Output of a DFT surrogate for materials that may not exist:

compound, functional, remark, work of adhesion Wad for rigid separation [J m-2]
"crystalline TaC on top of a-Al2O3, interfacial oxygen 2 nm⁻²", ML-r²SCAN, a learned potential made the glass, 3.17
Pt3Hf on top of a-SiO2, ML-r²SCAN, a learned potential made the glass, 0.71
MgPb on top of a-ZrO2, ML-r²SCAN, a learned potential made the glass, 1.54
crystalline NbAlC2 on amorphous HfO2, ML-r²SCAN, a learned potential made the glass, 2.75
Sb on amorphous HfSiO4, ML-r²SCAN, a learned potential made the glass, 0.16
"crystalline Hf3Ag on top of a-ZrO2, interfacial oxygen 4.5 nm⁻²", ML-r²SCAN, a learned potential made the glass, 4.09
Os3Y on top of a-Al2O3, ML-r²SCAN, a learned potential made the glass, 2.52
V3Bi on amorphous HfO2, ML-r²SCAN, a learned potential made the glass, 0.75
crystalline Ir on top of a-HfSiO4, ML-r²SCAN, a learned potential made the glass, 0.74
YTa on top of a-HfO2, ML-r²SCAN, a learned potential made the glass, 3.43
"crystalline Cd on top of a-ZrO2, interfacial oxygen 4.5 nm⁻²", ML-r²SCAN, a learned potential made the glass, 3.02
"crystalline NbScN2 on top of a-Al2O3, interfacial oxygen 4.5 nm⁻²", ML-r²SCAN, a learned potential made the glass, 4.18
largely disordered CaTi on top of a-Al2O3, ML-r²SCAN, a learned potential made the glass, 3.89
crystalline HfC on amorphous HfO2, ML-r²SCAN, a learned potential made the glass, 1.88
crystalline CuIr on top of a-ZrO2, ML-r²SCAN, a learned potential made the glass, 1.37
"crystalline Nb3W on top of a-Al2O3, interfacial oxygen 2 nm⁻²", ML-r²SCAN, a learned potential made the glass, 2.59
Sr3Pt on top of a-SiO2, ML-r²SCAN, a learned potential made the glass, 2.36
Cd3Al on amorphous HfSiO4, ML-r²SCAN, a learned potential made the glass, 0.48
largely disordered PtZr on amorphous HfO2 with 2 O/nm² between them, ML-r²SCAN, a learned potential made the glass, 4.01
Y3Pt on amorphous Al2O3, ML-r²SCAN, a learned potential made the glass, 3.54
"SrTi on top of a-Al2O3, interfacial oxygen 4.5 nm⁻²", ML-r²SCAN, a learned potential made the glass, 2.59
"Mn3Co on top of a-Al2O3, interfacial oxygen 2 nm⁻²", ML-r²SCAN, a learned potential made the glass, 2.05
"MoPd on top of a-Al2O3, interfacial oxygen 7 nm⁻²", ML-r²SCAN, a learned potential made the glass, 1.81
crystalline Mo3AlN4 on top of a-HfO2, ML-r²SCAN, a learned potential made the glass, 2.44